# Learned estimates of DFT results for materials that may not exist (not calculations)

With ML-r2SCAN meta-GGA, we obtain for a (211) slab of Cr3Ti (Fm-3m) a work function φ of 3.84 eV.
Calculations on lead lutetium tantalate (Pb2LuTaO6) (P21/c) with ML-HSE06 hybrid DFT yield an estimated band gap of 3.79 eV.
With ML-r2SCAN meta-GGA, we obtain for BiAl3O6 (Cmcm) a shear modulus G of 75 GPa.
Calculations on a (0001) slab of Y3B4Bi2 (P-3m1) with ML-RPBE yield an O adsorption energy (RPBE) of 1.19 eV.
With ML-HSE06 hybrid DFT, we obtain for NpZr4CeLi6S12 (Fmmm) an estimated band gap of 0.00 eV.
With ML-DFT (PBEsol), we obtain for ordered La6Al1.75In0.25O (Amm2) an estimated band gap of 0.00 eV.
With ML-r2SCAN meta-GGA, we obtain for RbRhSe2 (R-3m) an ε∞ (r2SCAN) of 9.9.
With ML-r2SCAN meta-GGA, we obtain for HfPd5Mg6Br36 (C2) a shear modulus G of 6.2 GPa.
With ML-DD-RSH-CAM, we obtain for a H interstitial (H_i) in ordered In1.5Al0.5S3 (R3) (remark: further charges may be stable) an ε(+/0) − Ev of 2.31 eV.
With ML-r2SCAN meta-GGA, we obtain for BeB2S4 (R-3) an ε∞ (r2SCAN) of 6.00.
With ML-r²SCAN+U+rVV10, we obtain for Ti2Y2Si3O12 (I41/acd) a shear modulus G of 81 GPa.
With ML-r²SCAN+rVV10 with HSE06 band edges, we obtain for Al on Ge's site in GeS (Pnma) (remark: further charges may be stable) an ε(0/-) − Ev of 1.00 eV.